These calculated values have been blurred a little, so none is exact

The nearest-neighbour pair of Mg at a site normally held by Hf and N substituting for O in monoclinic HfO2 was studied in approximate HSE06, where its complex binding energy for total charge 0 equals 1.59 eV.
An empty C lattice site directly beside a single S atom replacing C in C (space group Fd-3m) was studied in approximate HSE06, where its association energy for S_C(0) + v_C(-2) → S_C–v_C(-2) equals 9.72 eV.
Cu substituting for Ga immediately neighbouring Te substituting for As in zinc-blende GaAs was studied in approximate HSE06, where its pair binding energy for a Fermi level at mid-gap equals 1.18 eV.
One B atom in place of a host Si atom adjacent to an empty O lattice site in low quartz (SiO2) was studied in approximate HSE06, where its fixed-charge binding energy for B_Si(0) + v_O(0) → B_Si–v_O(0) equals 3.12 eV.